Calculated results with some random noise added

Compound; Space group; System; Functional; Remark; Result
AlN (aluminium nitride); -; O substituting for N paired with Si substituting for Al; approximate HSE06 hybrid DFT; -; Eb (neutral pair from neutral constituents, positive = bound) 1.79 eV
hexagonal boron nitride; -; boron–nitrogen divacancy; approximate HSE06 hybrid DFT; "the host may rearrange around v_B–v_N(+2); v_B can rearrange into a lower defect"; Eb (V_B^{×} + V_N^{•} + h⁺ -> (V_B-V_N)^{••}, positive = bound) 3.82 eV
HfO2; Pca21; Mg on Hf's site next to N on O's site; approximate HSE06 hybrid DFT; "the host may rearrange around Mg_Hf–N_O(+5); Mg_Hf–N_O(+5) may not be converged; the host may rearrange around Mg_Hf(0); the host may rearrange around N_O(+5); N_O(+5) may not be converged"; Eb (Mg_Hf^{×} + N_O^{•••••} -> (Mg_Hf-N_O)^{•••••}, positive = bound) 2.9 eV
monoclinic gallia; -; Sn substituting for Ga paired with the O self-interstitial; approximate HSE06 hybrid DFT; -; Eb (neutral pair from neutral constituents, positive = bound) 1.64 eV
cubic yttrium(III) oxide; Ia-3, no. 206; Hf substituting for Y paired with an O vacancy; approximate HSE06 hybrid DFT; -; Eb (Hf_Y^{•} + V_O^{••} -> (Hf_Y-V_O)^{•••}, positive = bound) -0.32 eV
bixbyite indium sesquioxide; -; Mo substituting for In paired with Zn substituting for In; approximate HSE06 hybrid DFT; -; Eb (Mo_In^{••} + Zn_In′ -> (Mo_In-Zn_In)^{•}, positive = bound) 0.98 eV
InGaZnO4 (indium gallium zinc oxide); P2/m, no. 10; Mg substituting for Zn paired with a Zn vacancy, ordered alloy structure; approximate HSE06 hybrid DFT; "the host may rearrange around Mg_Zn–v_Zn(+1); a lower state of Mg_Zn–v_Zn(+1) may be missing; the host may rearrange around v_Zn(+1); a lower state of v_Zn(+1) may be missing"; Eb (Mg_Zn^{×} + V_Zn^{•} -> (Mg_Zn-V_Zn)^{•}, positive = bound) 0.13 eV
rutile tin(IV) oxide; P4_2/mnm, no. 136; Ga substituting for Sn paired with Zn substituting for Sn; approximate HSE06 hybrid DFT; the host may rearrange around Ga_Sn–Zn_Sn(0); Eb (Ga_Sn^{×} + Zn_Sn^{×} -> (Ga_Sn-Zn_Sn)^{×}, positive = bound) 1.26 eV
4H-carborundum; -; C self-interstitial paired with a H interstitial defect; approximate HSE06 hybrid DFT; -; Eb (neutral pair from neutral constituents, positive = bound) 3.83 eV
alpha-aluminium oxide; R-3c, no. 167; C substituting for Al paired with Mg substituting for Al; approximate HSE06 hybrid DFT; -; Eb (C_Al^{••} + Mg_Al^{×} -> (C_Al-Mg_Al)^{••}, positive = bound) 1.23 eV
2H-molybdenum(IV) sulfide; P6_3/mmc, no. 194; N substituting for S paired with a S vacancy; approximate HSE06 hybrid DFT; -; Eb (EF at the VBM, positive = bound) 1.51 eV
GaAs (gallium monoarsenide); -; N substituting for As paired with Si substituting for Ga; approximate HSE06 hybrid DFT; -; Eb (neutral pair from neutral constituents, positive = bound) -0.24 eV
fluorite calcium difluoride; -; La substituting for Ca paired with Y substituting for Ca; approximate HSE06 hybrid DFT; "the host may rearrange around La_Ca–Y_Ca(0); the host may rearrange around La_Ca(-1)"; Eb (La_Ca′ + Y_Ca^{•} -> (La_Ca-Y_Ca)^{×}, positive = bound) 1.19 eV
ordered Hf0.5Zr0.5O2; Pc, no. 7; F substituting for O paired with N substituting for O, ordered alloy structure; approximate HSE06 hybrid DFT; -; Eb (F_O^{•} + N_O^{•••} -> (F_O-N_O)^{••••}, positive = bound) -0.41 eV
ZnO (zinc monoxide); -; Ga substituting for Zn paired with In substituting for Zn; approximate HSE06 hybrid DFT; -; Eb (neutral pair from neutral constituents, positive = bound) -0.58 eV
2H-tungsten(IV) selenide; -; Cl substituting for Se paired with a Se vacancy; approximate HSE06 hybrid DFT; -; Eb (neutral pair from neutral constituents, positive = bound) 0.99 eV
quartz (silicon(IV) oxide); P3_221, no. 154; S substituting for O paired with an O vacancy; approximate HSE06 hybrid DFT; -; Eb (neutral pair from neutral constituents, positive = bound) 0.68 eV
HfSiO4; I41/amd; Ti on Hf's site next to a vacancy of O; approximate HSE06 hybrid DFT; "some electrons of Ti_Hf–v_O(-3) may be the host's own; some electrons of v_O(-3) may be the host's own"; Eb (EF at the CBM, positive = bound) -1.09 eV
Si (elemental silicon); -; S on a lattice site paired with a N interstitial defect; approximate HSE06 hybrid DFT; -; Eb (S_Si^{•} + N_i′ -> (S_Si-N_i)^{×}, positive = bound) 1.43 eV
antiferrodistortive strontium titanium oxide; -; oxygen divacancy; approximate HSE06 hybrid DFT; "sensitive to the host's soft mode; the perfect host can distort, which the reference lacks; v_O–v_O(+4) may not be converged"; Eb (neutral pair from neutral constituents, positive = bound) 0.16 eV
zinc-blende InP; F-43m; P on In's site next to Si on In's site; approximate HSE06 hybrid DFT; -; Eb (EF at midgap, positive = bound) 0.09 eV
Cu2O (dicopper oxide); Pn-3m, no. 224; Mg substituting for Cu paired with Mg substituting for Cu; approximate HSE06 hybrid DFT; the host may rearrange around Mg_Cu–Mg_Cu(0); Eb (Mg_Cu^{×} + Mg_Cu^{×} -> (Mg_Cu-Mg_Cu)^{×}, positive = bound) 1.68 eV
zinc-blende GaP; F-43m; N on P's site next to O on P's site; approximate HSE06 hybrid DFT; -; Eb (neutral pair from neutral constituents, positive = bound) 0.62 eV
rhombohedral lanthanum aluminum oxide; R-3c, no. 167; Ca substituting for La paired with an O vacancy; approximate HSE06 hybrid DFT; -; Eb (Ca_La′ + V_O^{••} -> (Ca_La-V_O)^{•}, positive = bound) 0.24 eV